## Pt (space group Fm-3m), dilute Si solute
ML-r2SCAN results
heat of solution from its element: -1.4 eV

## HfSe2 monolayer/IrTe2 interface
ML-r²SCAN+rVV10 results
unrelaxed work of separation: 0.3 J/m²

## K8Tl3MgNbO3F12 (space group I4mm)
ML-r2SCAN results
bulk modulus: 41 GPa

## Sc4Pd2Pt (space group R-3m), (10-11) surface
ML-r2SCAN results
work function: 3.1 eV